{"compound": "CrB on diamond(001)", "method": "ML-r2SCAN meta-GGA", "interface energy [J/m²]": 4.69}
{"compound": "RuAl/ZnO(10-10) Schottky contact", "method": "ML-r2SCAN meta-GGA", "interface energy [J/m²]": 0.21}
{"compound": "VPd3/AlGaN2(000-1) Schottky contact", "method": "ML-r2SCAN meta-GGA", "interface energy [J/m²]": 1.59}
{"compound": "Ba/β-Ga2O3(100) Schottky contact", "method": "ML-r2SCAN meta-GGA", "interface energy [J/m²]": -4.15}
{"compound": "ReO3/GaN(10-10) Schottky contact", "method": "ML-r2SCAN meta-GGA", "interface energy [J/m²]": -0.06}
{"compound": "LaSn3/InAlAs2(110) Schottky contact", "method": "ML-r2SCAN meta-GGA", "interface energy [J/m²]": 0.17}
{"compound": "YAs on ZnO(000-1)", "method": "ML-r2SCAN meta-GGA", "interface energy [J/m²]": -1.83}
{"compound": "Bi/InAlAs2(110) Schottky contact", "method": "ML-r2SCAN meta-GGA", "interface energy [J/m²]": 0.57}
{"compound": "Be/Cd2SeTe(001) Schottky contact", "method": "ML-r2SCAN meta-GGA", "interface energy [J/m²]": 1.49}
{"compound": "Au2Bi/β-Ga2O3(100) Schottky contact", "method": "ML-r2SCAN meta-GGA", "interface energy [J/m²]": 1.03}
{"compound": "TiC/c-BN(110) Schottky contact", "method": "ML-r2SCAN meta-GGA", "interface energy [J/m²]": 2.64}
{"compound": "RhSn/F-terminated diamond(100) Schottky contact", "method": "ML-r2SCAN meta-GGA", "interface energy [J/m²]": -3.00}